Estimates, from a fitted model

For each compound: ML-estimated elastic constant C44 [GPa]; ML-estimated heat of formation [eV/atom]; ML-estimated highest zone-centre phonon frequency [cm^-1]; ML-estimated characteristic Debye temperature [K]
CrFeNiGe [Fm-3m], 109, -0.18, 245, 319
Fe0.44Mn0.56 [Fm-3m], 137, -0.04, 307, 431
Ta3V22Ir2, 60, -0.14, 323, 356
Ti(SO4)2, 38.3, -1.9, 1335, 448
Na5Re2BrO9, 19.2, -1.9, 934, 268
Fe2EuO4, 57, -2.3, 682, 410
KCl0.7Br0.3, 6.2, -2.2, 155, 209
BaRu2Si2, 41.2, -0.66, 429, 294